- Cu (111)/ML MoS2 contact: ML-r2SCAN+rVV10 with HSE06 band edges (remark: this method failed a lab check) E_c − E_F at the interface 0.50 eV
- Ca4As2O9 [P21/c]: ML-r2SCAN ε(0) 11.4
- Fm-3m LiI(110) on I-42d ZnSnP2(110): ML-r2SCAN+rVV10 with HSE06 band edges valence band lineup (LiI measured from ZnSnP2) -1.30 eV
- amorphous calcium aluminum phosphorus silicon oxide (Al/(Ca+Al+P+Si) = 0.29, P/(Ca+Al+P+Si) = 0.27, Si/(Ca+Al+P+Si) = 0.14): ML-r2SCAN (remark: a learned potential made the glass) static relative permittivity 7.37
- Hf4Sc10Ti2Mo5P24 [Cmmm]: ML-LDA formation energy -1.21 eV atom⁻¹
- ScNi4Sn [F-43m], Sc and Sn on each other's sites, charge: 0: ML-r2SCAN close anti-site pair energy 0.35 eV
- tin (Sn) [I41/amd], dilute Zn solute: ML-r2SCAN solution enthalpy referenced to the pure solute element 0.35 eV
- Sr4Cu3Bi2O10 [P-1]: ML-HSE06, on the structure from r2SCAN+U optical dielectric constant 4.69
- ScCu2Ga [Fm-3m], neutral missing copper atom, Cu-rich: ML-r2SCAN energy of formation 0.20 eV
- SiGe (110) with a Fe3Si overlayer: ML-r2SCAN interfacial energy γ 2.13 J m-2
- LiZn2AlSe4 [I-42m], (001) surface, from the bulk band edges: ML-HSE06 ionization energy 6.25 eV
- Mn2CrPd4O13 [P-31m]: ML-r2SCAN electron effective mass 3.2 m₀